To the reader: each result here is what a machine-learned model estimates the named functional would give, not a calculation or measurement. Some random noise has been added.

For the Bi-on-Si substitution at the interface of ZrSi₂ (C49) on Si(110) (remark: an idealized interface), we find the surrogate r2SCAN dopant segregation energy to be -1.17 eV.
Estimated segregation energy (final minus initial energy as the dopant leaves the semiconductor interior for the best interface site) for one Au atom in an interstitial position at the interface of Hf₀.₅Zr₀.₅O₁.₄₅N₀.₃₆ on Si(001) (remark: an idealized interface; a learned potential made the glass) (surrogate r2SCAN): -1.2 eV.
Result for one C atom in place of a host Si atom located at the Si(001)/ScPd₂Ga (relaxed from COD 1523491) boundary (remark: an idealized interface), surrogate r2SCAN level, energy of segregation (dopant at the optimal interface site minus dopant in the semiconductor): -0.50 eV.
Estimated interfacial dopant segregation energy for an interface between VSi₂ and Ge(110) containing In substituting for Ge (remark: an idealized interface) (surrogate r2SCAN): -1.1 eV.
For the segregation energy per atom (most stable interface position minus a position inside the semiconductor) of a single S interstitial at the interface between La₃Sn₇ (relaxed from COD 1563210) and SiGe(001) (remark: an idealized interface), surrogate r2SCAN yields -4.3 eV.
With exchange and correlation described by surrogate r2SCAN, the bulk-to-interface segregation energy for a single B atom replacing Si at the boundary between Si(111) and a film of Pd₂Ge (remark: an idealized interface) is -0.65 eV.
Within surrogate r2SCAN, the minimum segregation energy (interface minus semiconductor interior, at the most favourable site) for an interface between GdSi and Ge(110) containing a substitutional B atom (remark: an idealized interface) comes to -0.8 eV.
Q: What is the surrogate r2SCAN energy of segregation (dopant at the optimal interface site minus dopant in the semiconductor) for a substitutional N atom at the junction of Ti₂Cu₃ (relaxed from COD 1525232) and Si(001) (remark: an idealized interface)? A: -4.0 eV.
At the surrogate r2SCAN level, the segregation energy (best interface site versus semiconductor bulk, negative values favour pile-up) for a single Al interstitial at the interface of Ge(001) with an overlayer of Zr₀.₈Sc₀.₂O₁.₉ (remark: an idealized interface; a learned potential made the glass) is about -5.0 eV.
Within surrogate r2SCAN, the dopant segregation energy for Au₂Ga on Ge(001) with a single C interstitial at the interface (remark: an idealized interface) comes to about -1.9 eV.
In the case of a single Mg atom replacing Si at the interface that Si(111) forms with Ca (remark: an idealized interface), the segregation energy (final minus initial energy as the dopant leaves the semiconductor interior for the best interface site) from surrogate r2SCAN is about -1.33 eV.
